Estimates from a network trained on simulations (not calculations)

ML-hybrid DFT (HSE06) gives amorphous Si–Al–O–N (34.4 at.% Si, 2.6 at.% Al, 43.5 at.% O and 19.5 at.% N) (remark: a learned potential made the glass) an estimated electronic gap counting tail states of 4.80 eV. ML-hybrid DFT (HSE06) gives the (110) surface plane of Ga3PSe2S (Pmn2_1, orthorhombic) (from the bulk band edges) an ionization energy of 6.26 eV. ML-DFT (r2SCAN) gives PbMoO4 (I41/amd) an electronic contribution to the dielectric constant from r2SCAN of 4.17. ML-DFT (r2SCAN) gives ZnMoF6 (P312, trigonal) an effective mass of holes of 15.3 m₀. ML-HSE06 + SOC gives the AlGaAs (37.5% Al)/Al0.75Ga0.25As0.8125P0.1875 interface on In0.1875Al0.8125P(001) (remark: this method failed a lab check) a valence band offset (Al0.375Ga0.625As relative to Al0.75Ga0.25As0.8125P0.1875) of 0.34 eV. ML-DFT (r2SCAN) predicts that Sc2ZrNi2 (P4/mbm) has a rigidity modulus of 25.2 GPa. ML-DFT (r2SCAN) predicts that the (001) surface plane of CoMn (C2/m, monoclinic) has an E_vac − EF of 4.08 eV. ML-hybrid DFT (HSE06) gives RbNaMgHg3As2Se8 (P1) an estimated Eg of 2.11 eV. ML-DFT (r2SCAN) gives a neutral O vacancy in Lu3InO6 (Ia-3) (O-rich) a ΔEf of 5.40 eV. ML-DFT (r2SCAN) predicts that Mg2V2Zn2O9 (P-3c1, trigonal) has an εs of 20.2. ML-DFT (r2SCAN) gives the amorphous SiO2/HfO2 interface modified by an oxide layer of 50 at.% Al and 50 at.% In on a cation basis (remark: a learned potential made the glass; this method failed a lab check; the HfO2 is largely crystalline) a Vt shift of -0.015 V. ML-hybrid DFT (HSE06) predicts that Ba6IrP2 (P42/mnm) has an estimated Eg of 0.00 eV. ML-DFT (r2SCAN) gives ScTi3Cu8 (R3m, rhombohedral) a plasma energy ħω_p of 3.14 eV. ML-r2SCAN+rVV10 predicts that the (110) surface plane of Ag2ZnIn2S5 (I-42d, tetragonal) has an ionization energy of 6.09 eV. ML-r2SCAN+rVV10 predicts that the (100) surface plane of SrGaAlS4 (P4/nbm, tetragonal) has an ionization energy of 6.70 eV. ML-DFT (r2SCAN) gives Nb3Au2 on an AlGaAs2 (001) substrate an interfacial energy of 0.64 J m-2. ML-r2SCAN+rVV10 gives P63/mmc Hf(10-10) on F-43m GaN(110) (remark: this method failed a lab check) a work of separation W_sep of 3.82 J m-2. ML-DFT (r2SCAN) gives neutral Vac_Sn in Pt9In2Sn (P4/mmm, tetragonal) (tin chemical potential at its upper limit) a ΔEf of 2.79 eV. ML-DFT (r2SCAN) gives the crystalline Mo3VC4/a-ZrO2 interface (remark: a learned potential made the glass; this method failed a lab check) an EWF of 4.22 eV. ML-DFT (r2SCAN) predicts that the (010) surface of NbIr2 (Cmcm) has an E_vac − EF of 4.77 eV. ML-DFT (r2SCAN) gives Na2Hg(CO3)2 (C2) an effective mass of electrons of 0.83 m₀. ML-DFT (r2SCAN) gives Y2In8GaFeN12 (Pmc2_1, orthorhombic) an isotropic average of the lattice thermal conductivity tensor at 300 K without isotopic disorder (phonon Boltzmann equation, r2SCAN meta-GGA) of 27.9 W/(m K). ML-r2SCAN+rVV10 with HSE06 band edges predicts that LaMg2 (110) [Fd-3m] on top of CaSb2O6 (10-11) [P-31m] (remark: this method failed a lab check) has a Schottky barrier to the conduction band of 0.09 eV. ML-HSE06 + SOC predicts that In0.125Al0.3125Ga0.5625P/AlAs0.6875P0.3125 on GaAs(001) (remark: this method failed a lab check) has a valence band offset (In0.125Al0.3125Ga0.5625P relative to AlAs0.6875P0.3125) of 0.15 eV.